Formula & Method & Contact potential [eV] \\
\hline
Sc$_{3}$Si(110) (Pm-3n)/aluminum(100) stack & ML-r2SCAN+rVV10 & -1.22 \\
zirconium(0001)/iridium oxide (110) stack & ML-r2SCAN+rVV10 & -1.64 \\
P4/mmm CoPt(101) on Fm-3m Ir(100), fit 2 & ML-r2SCAN+rVV10 & -0.63 \\
titanium digermanide (010)/Ti$_{5}$Si$_{4}$(001) stack & ML-r2SCAN+rVV10 & 0.78 \\
thorium(100)/nickel monoboride (110) stack & ML-r2SCAN+rVV10 & -1.20 \\
TiIr$_{3}$(100)/tetragonal molybdenum dioxide (101) stack & ML-r2SCAN+rVV10 & 1.47 \\
Ti$_{2}$AlC(0001)/tungsten dioxide (100) (P2$_{1}$/c) stack, coincidence cell 2 & ML-r2SCAN+rVV10 & 0.73 \\
indium(101)/TaNi$_{2}$(001) stack & ML-r2SCAN+rVV10 & -1.21 \\